Machine-learning estimates (not calculations)

ML-r²SCAN run on platinum gallium telluride Pt8Ga2Te (C2/m) finished: K/G = 4.24